Properties predicted by machine learning for known or invented materials.

Crystal & Space group & System & Functional & Remark & Defect formation energy at the valence band maximum (q = +2) [eV] \\
\hline
CdO & Fm-3m & Nb on the Cd site (NbCd), growth conditions giving the lowest defect formation energy & ML-r2SCAN with HSE06 band edges & further charges may be stable & -2.15 \\
Bi$_{2}$Se$_{3}$ & Pnma & O on the Se site (OSe), growth conditions giving the lowest defect formation energy & ML-r2SCAN+rVV10 with HSE06 band edges & further charges may be stable & 0.40 \\
ZnCdHg$_{2}$S$_{4}$ & I-42m & antisite Hg on the Cd sublattice (HgCd), growth conditions giving the lowest defect formation energy & ML-r2SCAN with HSE06 band edges & further charges may be stable & 0.29 \\
CoLa$_{6}$Ge$_{2}$S$_{14}$ & P3 & missing La atom (VLa), growth conditions giving the lowest defect formation energy & ML-r2SCAN with HSE06 band edges & further charges may be stable & 1.51 \\
ScSi$_{3}$Sn$_{3}$BN$_{10}$ & Pmn2$_{1}$ & antisite Sc on the Si sublattice (ScSi), growth conditions giving the lowest defect formation energy & ML-r2SCAN with HSE06 band edges & further charges may be stable & 2.23 \\
BeZn$_{3}$Se$_{4}$ & I-42m & Cr on the Zn site (CrZn), growth conditions giving the lowest defect formation energy & ML-r2SCAN with HSE06 band edges & further charges may be stable & 0.26 \\
AlAs & F-43m & vanadium on the Al site, growth conditions giving the lowest defect formation energy & ML-r2SCAN with HSE06 band edges & further charges may be stable & 1.48 \\
ZnO & P63mc & O on Zn's site, in the growth that favours it most & ML-r2SCAN with HSE06 band edges & further charges may be stable & 3.81 \\
K2MnRh2S6 & C2/m & O on S's site, in the growth that favours it most & ML-r2SCAN+rVV10 with HSE06 band edges & further charges may be stable & 1.22 \\
TiTl$_{2}$O$_{3}$ & P2$_{1}$ & N on the O site (NO), growth conditions giving the lowest defect formation energy & ML-r2SCAN with HSE06 band edges & further charges may be stable & 2.03 \\
Ga$_{2}$InAs$_{3}$ & Cc & antisite Ga on the In sublattice (GaIn), growth conditions giving the lowest defect formation energy & ML-r2SCAN with HSE06 band edges & further charges may be stable & 1.24 \\
PtGeS & Pca2$_{1}$ & missing Ge atom (VGe), growth conditions giving the lowest defect formation energy & ML-r2SCAN with HSE06 band edges & further charges may be stable & 1.08 \\